Values estimated by a neural network (not first-principles results):

With ML-r2SCAN, we obtain for monoclinic LiCuFeSnS4(31-1) surface [Pc] (from the bulk band edges) an ionization potential of 5.52 eV.
With ML-r2SCAN+rVV10, we obtain for delafossite PtCoO2(01-12) covered by hexagonal Dy(0001) (remark: this method failed a lab check) a work of separation of 4.25 J/m².
Calculations on chalcopyrite CuAlTe2(001) contacted by hexagonal Be(0001) with ML-r2SCAN+rVV10 with HSE06 band edges (remark: this method failed a lab check) yield an electron barrier of 1.52 eV.
With ML-r2SCAN, we obtain for Zr5Si3 on AlP(110) an interface energy of 0.65 J/m².
Calculations on monoclinic Ni2SnTe3 [Pc] with ML-r2SCAN yield a resistivity at 300 K of 36.9 μΩ cm.
Calculations on Pnma Ni2Si(100) on Pnma NaMgF3(101) with ML-r2SCAN+rVV10 (remark: this method failed a lab check) yield a work of separation of 0.88 J/m².
Calculations on trigonal Li2ZrF6(10-10) covered by hexagonal Ti2AlC(0001) with ML-r2SCAN+rVV10 (remark: this method failed a lab check) yield a work of separation of 0.93 J/m².
With ML-r2SCAN, we obtain for tetragonal MgPb4O5(210) surface [I-4] a surface energy of 0.33 J/m².